Machine-learning estimates, not calculations

ML-estimated HSE06 run on HfZrO4 in Pc, Li on Hf's site next to Mg on Hf's site, an ordered alloy (remark: shallow levels aren't counted) finished: (−2/−3) level relative to the valence band maximum = 1.66 eV